## MgHg2CdTe4 in I-42m, Al on Mg's site, in the growth that favours it most
ML-r²SCAN+rVV10 with HSE06 band edges results
remark: further charges may be stable
formation energy at the VBM for charge state +1: -0.69 eV

## Eu₄Nb₂O₉ in P6₃/m, No. 176, Nb_{Eu} center, in the growth that favours it most
ML-r²SCAN with HSE06 band edges results
remark: further charges may be stable
formation energy at the VBM for charge state +1: 1.37 eV

## BaN₆ in P2₁/m, No. 11, Hᵢ center, in the growth that favours it most
ML-r²SCAN with HSE06 band edges results
remark: further charges may be stable
formation energy at the VBM for charge state +1: -0.75 eV

## Ga₆O₁₁Ra₂ in Pnnm, No. 58, H_{O} center, in the growth that favours it most
ML-r²SCAN with HSE06 band edges results
remark: further charges may be stable
formation energy at the VBM for charge state +1: -1.60 eV